| compound | space group | method | remark | predicted VBM–CBM gap [eV] |
|---|---|---|---|---|
| Pr<sub>12</sub>Ni<sub>6</sub>Tl | Im-3, No. 204 | ML-HSE06 | 4f levels left out | 0.00 |